Estimated by a model fitted to DFT

Calculations on a complex of a substitutional Mn impurity at the Hf site and a substitutional Ta impurity at the Hf site (Mn_Hf–Ta_Hf) in HfO2 (hafnium dioxide) (Pca2_1) with ML-DFT-HSE06 yield a pair binding energy ((Mn_Hf–Ta_Hf)′′′′′′′ formed from Mn_Hf′′′ + Ta_Hf′′′′, positive = bound) of -1.21 eV.

With surrogate DFT-HSE06, we obtain for a complex of a substitutional vanadium impurity at the Si site and a Si self-interstitial in 4H-carborundum (P6_3mc) a pair binding energy ((vanadium_Si–Si_i)^{•••} formed from vanadium_Si^{•} + Si_i^{••}, positive = bound) of 0.58 eV.

With ML-estimated DFT-HSE06, we obtain for a complex of a substitutional Bi dopant and a substitutional K dopant (Bi_Si–K_Si) in diamond cubic elemental silicon (Fd-3m) a pair binding energy (Fermi level in the middle of the gap, positive = bound) of 1.07 eV.

Calculations on a complex of a substitutional Cu impurity at the Al site and N at an interstitial site (Cu_Al–N_i) in corundum (aluminium oxide) with ML-DFT-HSE06 yield a pair binding energy (Fermi level at the valence band maximum, positive = bound) of 0.3 eV.

With ML-DFT-HSE06, we obtain for a complex of a substitutional C impurity at the Ga site and Cl at an interstitial site (C_Ga–Cl_i) in wurtzite gallium(III) nitride (P6_3mc) a pair binding energy (Fermi level at the valence band maximum, positive = bound) of 1.12 eV.